Surrogate-model predictions

With estimated HSE, we obtain for In at the Si position paired with Ti at the Si position in orthorhombic disilicon dinitride oxide (space group Cmc21, no. 36) a binding energy (positive if they attract) (In_Si(-1) + Ti_Si(-2) → In_Si–Ti_Si(-3)) of -1.06 eV.
Calculations on Ti at the Ga position paired with Ti at the In position in monoclinic IGZO (space group P2/m, no. 10) (an ordered alloy) with ML-predicted HSE yield a binding energy (positive if they attract) (Ti_Ga(+1) + Ti_In(+1) → Ti_Ga–Ti_In(+2)) of -0.17 eV.
With ML-HSE, we obtain for Cd on Ga's site next to interstitial Li in β-Ga2O3 (space group C2/m) (remark: shallow levels aren't counted) a transition level above valence band (+1/0) of 0.54 eV.
Calculations on interstitial Hf paired with interstitial N in monoclinic hafnium oxide (space group P21/c, no. 14) with ML-estimated HSE yield a binding energy (positive if they attract) (Fermi level at mid-gap) of 2.13 eV.